Output of a DFT surrogate for possibly hypothetical materials (not calculations)

Within ML-r²SCAN+SOC, Ra(IO<sub>3</sub>)<sub>2</sub> [C2/c] is found to have a bandgap (r2SCAN, SOC included) of 4.01 eV.
Rb<sub>2</sub>Sr<sub>16</sub>Tl<sub>2</sub>GeO<sub>22</sub> [Cc] was studied in ML-r²SCAN+SOC, where its bandgap (r2SCAN, SOC included) equals 2.08 eV.
KTlWO<sub>4</sub> [P2<sub>1</sub>] was studied in ML-r²SCAN+SOC, where its bandgap (r2SCAN, SOC included) equals 4.10 eV.
Within ML-r²SCAN+SOC, Na2YGaS4 [P2/m] is found to have a bandgap (r2SCAN, SOC included) of 1.65 eV.
Sr<sub>7</sub>H<sub>9</sub>BrN<sub>4</sub>O<sub>2</sub> [P2<sub>1</sub>/c] was studied in ML-r²SCAN+SOC, where its bandgap (r2SCAN, SOC included) equals 2.76 eV.
CsGaSe<sub>2</sub> [R-3m] was studied in ML-r²SCAN+SOC, where its bandgap (r2SCAN, SOC included) equals 1.89 eV.
Within ML-r²SCAN+SOC, C11H15SbO [P-1] is found to have a bandgap (r2SCAN, SOC included) of 3.37 eV.
Si<sub>6</sub>H<sub>6</sub>NO<sub>6</sub>P [P2<sub>1</sub>] was studied in ML-r²SCAN+SOC, where its bandgap (r2SCAN, SOC included) equals 5.20 eV.
sodium trititanate (Na<sub>2</sub>Ti<sub>3</sub>O<sub>7</sub>) [C2/c] was studied in ML-r²SCAN+SOC, where its bandgap (r2SCAN, SOC included) equals 3.64 eV.
SbI<sub>2</sub> [P-3m1] was studied in ML-r²SCAN+SOC, where its bandgap (r2SCAN, SOC included) equals 0.88 eV.
Within ML-r²SCAN+SOC, AgGeSbS3 [P21/c] is found to have a bandgap (r2SCAN, SOC included) of 1.40 eV.
Within ML-r²SCAN+SOC, Y2CuO4 [P21/m] is found to have a bandgap (r2SCAN, SOC included) of 1.10 eV.
Cs6PrH3Br6 [Pbca] was studied in ML-r²SCAN+SOC (remark: 4f levels left out), where its bandgap (r2SCAN, SOC included) equals 4.07 eV.
RhSeCl [C2/m] was studied in ML-r²SCAN+SOC, where its bandgap (r2SCAN, SOC included) equals 1.09 eV.
Zr<sub>5</sub>Ti<sub>7</sub>O<sub>24</sub> [P2] was studied in ML-r²SCAN+SOC, where its bandgap (r2SCAN, SOC included) equals 3.31 eV.
Within ML-r²SCAN+SOC, K2Ce2S5 [Cmce] is found to have a bandgap (r2SCAN, SOC included) of 0.53 eV.
Within ML-r²SCAN+SOC, barium imide (BaNH) [R-3c] is found to have a bandgap (r2SCAN, SOC included) of 1.53 eV.
Rb<sub>2</sub>KIrCl<sub>6</sub> [P-3m1] was studied in ML-r²SCAN+SOC, where its bandgap (r2SCAN, SOC included) equals 2.22 eV.
Rb<sub>4</sub>La<sub>2</sub>O<sub>5</sub> [Cm] was studied in ML-r²SCAN+SOC, where its bandgap (r2SCAN, SOC included) equals 2.43 eV.
Ag2AsPO4 [C2/c] was studied in ML-r²SCAN+SOC, where its bandgap (r2SCAN, SOC included) equals 2.16 eV.
Within ML-r²SCAN+SOC, YNbRh2Sb2 [C2/c] is found to have a bandgap (r2SCAN, SOC included) of 0.77 eV.
Within ML-r²SCAN+SOC, Ba<sub>8</sub>P<sub>5</sub>At [I-4] is found to have a bandgap (r2SCAN, SOC included) of 1.35 eV.
Ba3In2N4 [C2/c] was studied in ML-r²SCAN+SOC, where its bandgap (r2SCAN, SOC included) equals 1.54 eV.
KNb(TaO4)2 [C2/c] was studied in ML-r²SCAN+SOC, where its bandgap (r2SCAN, SOC included) equals 3.60 eV.
Within ML-r²SCAN+SOC, Ba<sub>2</sub>PI [R3m] is found to have a bandgap (r2SCAN, SOC included) of 1.56 eV.
SOBr2 [P21/c] was studied in ML-r²SCAN+SOC, where its bandgap (r2SCAN, SOC included) equals 2.79 eV.
Within ML-r²SCAN+SOC, B<sub>15</sub>H<sub>12</sub>N<sub>4</sub>S [P-1] is found to have a bandgap (r2SCAN, SOC included) of 3.14 eV.
AgGaGeO<sub>4</sub> [I-4] was studied in ML-r²SCAN+SOC, where its bandgap (r2SCAN, SOC included) equals 1.63 eV.
SrAuScSe3 [Cmcm] was studied in ML-r²SCAN+SOC, where its bandgap (r2SCAN, SOC included) equals 1.11 eV.
GaScS3 [P21/m] was studied in ML-r²SCAN+SOC, where its bandgap (r2SCAN, SOC included) equals 1.93 eV.
AlAsS<sub>4</sub> [I4<sub>1</sub>md] was studied in ML-r²SCAN+SOC, where its bandgap (r2SCAN, SOC included) equals 0.52 eV.
Within ML-r²SCAN+SOC, Tl<sub>3</sub>OF [P2<sub>1</sub>/c] is found to have a bandgap (r2SCAN, SOC included) of 1.40 eV.